# Machine-learning estimates for possibly hypothetical materials

Ba2P7Br (P21/m), H interstitial (H_{i}) by an ML model of the study of a defect (r²SCAN, against HSE06's band edges) (remark: further charges may be stable) -> defect's formation energy in mid-gap, under the growth that favours it 1.35 eV
Ca4GeSi (P4/mmm), at 300 K by ML-r²SCAN -> isotopically pure lattice thermal conductivity 5.5 W/(m K)